Crystal	Method	Remark	Gate electrode EWF [eV]
crystalline GaRuC2/HfO2 gate stack	ML-DFT-r2SCAN	a learned potential made the glass; this method failed a lab check	4.1